Estimated by a model fitted to DFT

* tungstenite (tungsten disulfide) [P6₃/mmc, no. 194], Lu_W-Cu_W complex: surrogate DFT-HSE06 (remark: shallow levels aren't counted) transition level above valence band (-1/-2) 0.67 eV
* wurtzite aluminum nitride [P6₃mc, no. 186], Y_Al-Sr_Al complex: surrogate DFT-HSE06 binding energy (positive if they attract) (Sr_Al(+1) + Y_Al(0) → Sr_Al–Y_Al(+1)) 0.1 eV
* silicon [Fd3̄m, no. 227], iron hopping between interstitial positions, diamond-cubic, 2+ charge state: estimated DFT-r2SCAN migration barrier 0.73 eV
* titanium dioxide [P4₂/mnm, no. 136], cobalt hopping between interstitial positions, rutile, 1+ charge state: surrogate DFT-r2SCAN migration barrier 0.72 eV
* beta-gallium oxide [C2/m, no. 12], Va_Ga-Ca_Ga complex: estimated DFT-HSE06 binding energy (positive if they attract) (Ca_Ga(-1) + v_Ga(-1) → Ca_Ga–v_Ga(-2)) 0.02 eV
* HZO [Pc, no. 7], Zn_Zr-Ge_Hf complex, an ordered alloy: ML-estimated DFT-HSE06 binding energy (positive if they attract) (Fermi level at the conduction band's bottom) -0.33 eV
* cubic yttrium oxide, Feᵢ-Te_O complex: ML-predicted DFT-HSE06 (remark: shallow levels aren't counted) transition level below conduction band (+3/+2) 4.35 eV
* silicon carbide [P6₃mc, no. 186], tantalum–vacancy pair moving on the silicon sublattice, 4H, neutral charge state: ML-predicted DFT-r2SCAN migration barrier 4.59 eV
* α-quartz germanium dioxide [P3₁21, no. 152], F_O-C_Ge complex: ML-DFT-HSE06 binding energy (positive if they attract) (C_Ge(0) + F_O(0) → C_Ge–F_O(0)) 1.62 eV
* monoclinic ZrO2 [P21/c], Sn on Zr's site next to Zr on O's site: ML-predicted DFT-HSE06 (remark: shallow levels aren't counted) transition level above valence band (-1/-2) 4.31 eV
* 2H-molybdenum disulfide, W_Mo-Si_Mo complex: surrogate DFT-HSE06 binding energy (positive if they attract) (Fermi level at mid-gap) -0.11 eV
* zinc oxide [P6₃mc, no. 186], ruthenium hopping between interstitial positions, wurtzite, 1+ charge state: ML-estimated DFT-HSE06 migration barrier 0.95 eV